formula & space group & functional & result \\
\hline
Mg$_{8}$Hg$_{3}$SnS$_{12}$ & P1 & ML-HSE06 & high-frequency dielectric constant ε$_{∞}$ 4.9 \\
Cs$_{2}$TiO$_{3}$ & Cmce & ML-r2SCAN & high-frequency dielectric constant ε$_{∞}$ 3.1 \\
Cs$_{3}$FeBr$_{5}$ & I4/mcm & ML-HSE06 & high-frequency dielectric constant ε$_{∞}$ 2.8 \\
MnNi$_{2}$O$_{4}$ & P2/m & ML-HSE06 & high-frequency dielectric constant ε$_{∞}$ 6.0 \\
Sr2BeHfS5 & Cm & ML-HSE06 & high-frequency dielectric constant ε$_{∞}$ 5.4 \\
Ba$_{2}$Sr$_{6}$Mg$_{9}$Ni$_{3}$O$_{20}$ & Cmcm & ML-HSE06 & high-frequency dielectric constant ε$_{∞}$ 3.5 \\
Mg$_{2}$GaTaN$_{4}$ & P2$_{1}$/c & ML-HSE06 & high-frequency dielectric constant ε$_{∞}$ 4.9 \\
Ag$_{6}$TaNbS$_{8}$ & P$\bar{4}$m2 & ML-r2SCAN and r2SCAN+rVV10 & high-frequency dielectric constant ε$_{∞}$ 4.7 \\
Cd$_{2}$TiSiO$_{6}$ & P2$_{1}$/c & ML-HSE06, on the structure from HSEsol & optical dielectric constant ε$_{∞}$ calculated with HSE06 4.8 \\
Mg2AlSbO6 & P21/c & ML-HSE06 & high-frequency dielectric constant ε$_{∞}$ 3.4 \\
SrHfTeO6 & P-31c & ML-r2SCAN & high-frequency dielectric constant ε$_{∞}$ 3.3 \\
Sr$_{3}$Ca$_{2}$Sn$_{5}$O$_{10}$ & P2$_{1}$/c & ML-HSE06 & high-frequency dielectric constant ε$_{∞}$ 4.6 \\
Mg$_{4}$Ag$_{3}$Hg$_{2}$Bi$_{3}$Se$_{12}$ & Pmn2$_{1}$ & ML-r2SCAN & ε$_{elec}$ from r2SCAN 8.0 \\
Na$_{3}$MoO$_{3}$F$_{3}$ & R3 & ML-r2SCAN & high-frequency dielectric constant ε$_{∞}$ 2.5 \\
LiGeTe2 & P-1 & ML-r2SCAN & high-frequency dielectric constant ε$_{∞}$ 9 \\
BaRaLaBiO$_{6}$ & P$\bar{1}$ & ML-r2SCAN & high-frequency dielectric constant ε$_{∞}$ 4.5 \\